Surrogate-model predictions

{"formula": "wurtzite BeO", "sg": "P63mc", "case": "As on O's site next to K on Be's site", "xc": "estimated hybrid DFT (HSE06)", "remark": "shallow levels aren't counted", "trap level E_t − E_v (+/0) [eV]": 2.78}
{"formula": "GaN", "case": "C_Ga–Ti_Ga complex", "xc": "ML-predicted hybrid DFT (HSE06)", "remark": "shallow levels aren't counted", "trap level E_t − E_v (2+/+) [eV]": 2.43}
{"formula": "α-quartz SiO₂", "sg": "P3₂21", "case": "O_Si–Naᵢ complex", "xc": "ML-hybrid DFT (HSE06)", "remark": "shallow levels aren't counted", "trap level E_t − E_v (−/2−) [eV]": 7.52}
{"formula": "Si", "case": "Mg_Si–P_Si complex", "xc": "surrogate hybrid DFT (HSE06)", "remark": "shallow levels aren't counted", "trap level E_t − E_v (+/0) [eV]": 0.15}
{"formula": "cubic Y2O3", "sg": "Ia-3", "case": "Zr on Y's site next to interstitial C", "xc": "surrogate hybrid DFT (HSE06)", "remark": "shallow levels aren't counted", "trap level E_t − E_v (5+/3+) [eV]": 2}
{"formula": "baddeleyite-type HfO₂", "case": "Naᵢ–Oᵢ complex", "xc": "ML-estimated hybrid DFT (HSE06)", "remark": "shallow levels aren't counted", "trap level E_t − E_v (2+/+) [eV]": 0.6}
{"formula": "β-Ga₂O₃", "sg": "C2/m", "case": "Mo_Ga–Si_O complex", "xc": "ML-predicted hybrid DFT (HSE06)", "remark": "shallow levels aren't counted", "trap level E_t − E_v (7+/6+) [eV]": 0.72}
{"formula": "2H-WS₂", "sg": "P6₃/mmc", "case": "F_S–Lu_W complex", "xc": "surrogate hybrid DFT (HSE06)", "remark": "shallow levels aren't counted", "trap level E_t − E_v (0/−) [eV]": 1.15}
{"formula": "HfZrO₄", "sg": "Pc", "case": "Cuᵢ–Hᵢ complex, long-range-ordered alloy", "xc": "surrogate hybrid DFT (HSE06)", "remark": "shallow levels aren't counted", "trap level E_t − E_v (0/2−) [eV]": 4.89}
{"formula": "MgO", "case": "Cᵢ–Hᵢ complex", "xc": "surrogate hybrid DFT (HSE06)", "remark": "shallow levels aren't counted", "trap level E_t − E_v (2+/+) [eV]": 2.12}
{"formula": "InGaZnO₄", "sg": "P2/m", "case": "Be_In–Fᵢ complex, long-range-ordered alloy", "xc": "ML-hybrid DFT (HSE06)", "remark": "shallow levels aren't counted", "trap level E_t − E_v (0/−) [eV]": 1.3}
{"formula": "cubic diamond (C)", "case": "V_C–Clᵢ complex", "xc": "ML-estimated hybrid DFT (HSE06)", "remark": "shallow levels aren't counted", "trap level E_t − E_v (−/2−) [eV]": 5.29}
{"formula": "cubic Sc₂O₃", "case": "complex of a Sc-site vacancy and a vanadium interstitial", "xc": "ML-estimated hybrid DFT (HSE06)", "remark": "shallow levels aren't counted", "trap level E_t − E_v (0/−) [eV]": 3.59}
{"formula": "cuprite Cu₂O", "case": "C_O–Niᵢ complex", "xc": "ML-predicted hybrid DFT (HSE06)", "remark": "shallow levels aren't counted", "trap level E_t − E_v (2+/+) [eV]": 0.03}
{"formula": "theta-Al₂O₃", "sg": "C2/m", "case": "Beᵢ–Nᵢ complex", "xc": "ML-predicted hybrid DFT (HSE06)", "remark": "shallow levels aren't counted", "trap level E_t − E_v (3+/2+) [eV]": 0.91}
{"formula": "zinc-blende SiGe", "sg": "F-43m", "case": "complex of vanadium substituting for Si and a K interstitial, long-range-ordered alloy", "xc": "ML-estimated hybrid DFT (HSE06)", "remark": "shallow levels aren't counted", "trap level E_t − E_v (+/0) [eV]": 0.28}
{"formula": "rutile SnO₂", "case": "As_O–V_Sn complex", "xc": "ML-estimated hybrid DFT (HSE06)", "remark": "shallow levels aren't counted", "trap level E_t − E_v (5+/4+) [eV]": 0.35}
{"formula": "beta-SiC", "case": "O_Si–S_C complex", "xc": "ML-estimated hybrid DFT (HSE06)", "remark": "shallow levels aren't counted", "trap level E_t − E_v (2+/+) [eV]": 1.81}
{"formula": "A-type La₂O₃", "case": "C_La–Clᵢ complex", "xc": "ML-hybrid DFT (HSE06)", "remark": "shallow levels aren't counted", "trap level E_t − E_v (4−/6−) [eV]": 4.68}
{"formula": "zinc-blende InP", "sg": "F-43m", "case": "vacancy of In next to interstitial Cr", "xc": "ML-estimated hybrid DFT (HSE06)", "remark": "shallow levels aren't counted", "trap level E_t − E_v (+/0) [eV]": 0.16}
{"formula": "AlAs", "case": "C_As–Mg_Al complex", "xc": "ML-hybrid DFT (HSE06)", "remark": "shallow levels aren't counted", "trap level E_t − E_v (−/2−) [eV]": 0.2}
{"formula": "Ge", "case": "P_Ge–S_Ge complex", "xc": "ML-hybrid DFT (HSE06)", "remark": "shallow levels aren't counted", "trap level E_t − E_v (+/−) [eV]": 0.74}
{"formula": "beta-Si₃N₄", "sg": "P6₃/m", "case": "Sc_Si–Nᵢ complex", "xc": "surrogate hybrid DFT (HSE06)", "remark": "shallow levels aren't counted", "trap level E_t − E_v (2+/+) [eV]": 0.42}
{"formula": "ZnO", "case": "Cu_Zn–Re_Zn complex", "xc": "estimated hybrid DFT (HSE06)", "remark": "shallow levels aren't counted", "trap level E_t − E_v (2+/+) [eV]": 1.81}